Values estimated by a neural network

Q: What does ML-DFT-r2SCAN give for orthorhombic MnAu4 intermetallic (space group Immm, No. 71)?
A: The absorption cross section per unit volume of a small sphere in water from 700 to 1350 nm is 4.87 μm²/μm³.

Q: What does ML-DFT-r2SCAN give for tetragonal Pd4Zn2InAg intermetallic (space group P4/mmm, No. 123)?
A: The absorption cross section per unit volume of a small sphere in water from 700 to 1350 nm is 5.03 μm²/μm³.

Q: What does ML-DFT-r2SCAN give for orthorhombic Pd2Cu5Ti intermetallic (space group Pbam, No. 55)?
A: The absorption cross section per unit volume of a small sphere in water from 700 to 1350 nm is 3.93 μm²/μm³.

Task: estimate the ML-DFT-r2SCAN result for orthorhombic zirconium gallium aluminum silicide (Zr4Ga2Al9Si) (space group Pmmm, No. 47).
Answer: absorption cross section per unit volume of a small sphere in water from 700 to 1350 nm 4.33 μm²/μm³

Task: estimate the ML-DFT-r2SCAN result for orthorhombic Sr2Cu intermetallic (space group Pnnm, No. 58).
Answer: absorption cross section per unit volume of a small sphere in water from 700 to 1350 nm 6.86 μm²/μm³

Q: What does ML-DFT-r2SCAN give for PdBi2In5 (space group Immm)?
A: The absorption cross section per unit volume of a small sphere in water from 700 to 1350 nm is 2.46 μm²/μm³.

Q: What does ML-DFT-r2SCAN give for cubic ScPd2Au intermetallic (space group Fm-3m, No. 225)?
A: The absorption cross section per unit volume of a small sphere in water from 700 to 1350 nm is 7.41 μm²/μm³.

Q: What does ML-DFT-r2SCAN give for tetragonal MnIr4Au4 intermetallic (space group I4/mmm, No. 139)?
A: The absorption cross section per unit volume of a small sphere in water from 700 to 1350 nm is 2.95 μm²/μm³.

Task: estimate the ML-DFT-r2SCAN result for rhombohedral titanium nitride (Ti3N) (space group R-3c, No. 167).
Answer: absorption cross section per unit volume of a small sphere in water from 700 to 1350 nm 4.72 μm²/μm³

Task: estimate the ML-DFT-r2SCAN result for orthorhombic Zr2NiCo2 intermetallic (space group Immm, No. 71).
Answer: absorption cross section per unit volume of a small sphere in water from 700 to 1350 nm 3.69 μm²/μm³

Task: estimate the ML-DFT-r2SCAN result for orthorhombic BaCu2In5 intermetallic (space group Immm, No. 71).
Answer: absorption cross section per unit volume of a small sphere in water from 700 to 1350 nm 3.08 μm²/μm³

Task: estimate the ML-DFT-r2SCAN result for tetragonal calcium platinum antimonide (Ca5PtSb2) (space group I4/mcm, No. 140).
Answer: absorption cross section per unit volume of a small sphere in water from 700 to 1350 nm 6.55 μm²/μm³

Q: What does ML-DFT-r2SCAN give for tetragonal RuAu6In intermetallic (space group P4/mmm, No. 123)?
A: The absorption cross section per unit volume of a small sphere in water from 700 to 1350 nm is 3.92 μm²/μm³.

Task: estimate the ML-r2SCAN+rVV10 result for tetragonal calcium yttrium aluminum nitride (Ca2YAlN) (space group P4/mmm, No. 123).
Answer: absorption cross section per unit volume of a small sphere in water from 700 to 1350 nm 10.2 μm²/μm³

Task: estimate the ML-DFT-r2SCAN result for monoclinic K3In2 intermetallic (space group Cm, No. 8).
Answer: absorption cross section per unit volume of a small sphere in water from 700 to 1350 nm 7.44 μm²/μm³

Q: What does ML-DFT-r2SCAN give for monoclinic Sn4In4Ce3La3F8 (space group Cm, No. 8)?
A: The absorption cross section per unit volume of a small sphere in water from 700 to 1350 nm is 4.58 μm²/μm³.

Q: What does ML-DFT-r2SCAN give for tetragonal Ca5RhZn4 intermetallic (space group P4/mmm, No. 123)?
A: The absorption cross section per unit volume of a small sphere in water from 700 to 1350 nm is 5.24 μm²/μm³.

Task: estimate the ML-DFT-r2SCAN result for tetragonal La2MgTa2 intermetallic (space group P4/mbm, No. 127).
Answer: absorption cross section per unit volume of a small sphere in water from 700 to 1350 nm 4.25 μm²/μm³

Q: What does ML-DFT-r2SCAN give for hexagonal La6Y3Ge3Pd4Pt2 (space group P-62m, No. 189)?
A: The absorption cross section per unit volume of a small sphere in water from 700 to 1350 nm is 6.09 μm²/μm³.

Q: What does ML-DFT-r2SCAN give for TaMn6Pd (space group Amm2)?
A: The absorption cross section per unit volume of a small sphere in water from 700 to 1350 nm is 4.25 μm²/μm³.

Q: What does ML-DFT-r2SCAN give for tetragonal scandium rhodium arsenide (ScRh3As) (space group I4mm, No. 107)?
A: The absorption cross section per unit volume of a small sphere in water from 700 to 1350 nm is 4.08 μm²/μm³.

Task: estimate the ML-DFT-r2SCAN result for tetragonal Nb5CrAg4 intermetallic (space group P4/mmm, No. 123).
Answer: absorption cross section per unit volume of a small sphere in water from 700 to 1350 nm 4.04 μm²/μm³

Task: estimate the ML-DFT-r2SCAN result for orthorhombic strontium magnesium germanide (SrMg5Ge3) (space group Cmcm, No. 63).
Answer: absorption cross section per unit volume of a small sphere in water from 700 to 1350 nm 1.02 μm²/μm³

Q: What does ML-DFT-r2SCAN give for monoclinic Ba3Au4Sc2 intermetallic (space group C2/m, No. 12)?
A: The absorption cross section per unit volume of a small sphere in water from 700 to 1350 nm is 6.92 μm²/μm³.

Task: estimate the ML-DFT-r2SCAN result for YCu2Si2 (space group P42/mnm).
Answer: absorption cross section per unit volume of a small sphere in water from 700 to 1350 nm 6.80 μm²/μm³

Task: estimate the ML-DFT-r2SCAN result for monoclinic La8CoSn2 intermetallic (space group C2/m, No. 12).
Answer: absorption cross section per unit volume of a small sphere in water from 700 to 1350 nm 4.96 μm²/μm³

Q: What does ML-DFT-r2SCAN give for hexagonal cerium magnesium germanide (Ce2Mg6Ge3) (space group P-62m, No. 189)?
A: The absorption cross section per unit volume of a small sphere in water from 700 to 1350 nm is 3.15 μm²/μm³.

Task: estimate the ML-DFT-r2SCAN result for monoclinic TaCo2Mo8 intermetallic (space group C2/m, No. 12).
Answer: absorption cross section per unit volume of a small sphere in water from 700 to 1350 nm 2.95 μm²/μm³

Task: estimate the ML-DFT-r2SCAN result for monoclinic barium palladium selenide (Ba2PdSe) (space group P21/m, No. 11).
Answer: absorption cross section per unit volume of a small sphere in water from 700 to 1350 nm 6.17 μm²/μm³

Task: estimate the ML-DFT-r2SCAN result for tetragonal MnNiRhMg intermetallic (space group I-4m2, No. 119).
Answer: absorption cross section per unit volume of a small sphere in water from 700 to 1350 nm 4.19 μm²/μm³

Task: estimate the ML-DFT-r2SCAN result for orthorhombic AuGeTe (space group Pca21, No. 29).
Answer: absorption cross section per unit volume of a small sphere in water from 700 to 1350 nm 4.22 μm²/μm³

Q: What does ML-DFT-r2SCAN give for orthorhombic Tb2AuGa intermetallic (space group Amm2, No. 38)?
A: The absorption cross section per unit volume of a small sphere in water from 700 to 1350 nm is 5.71 μm²/μm³.